Surrogate-model predictions

Compound; Method; Remark; Work of separation [J/m²]
NbPd3 (001) on top of NbAs2 (10-1); ML-r2SCAN+rVV10; -; 2.9
Ba2Nb5O9 (001) on top of MoSe2 (0001); ML-r2SCAN+rVV10; this method failed a lab check: work of separation; 1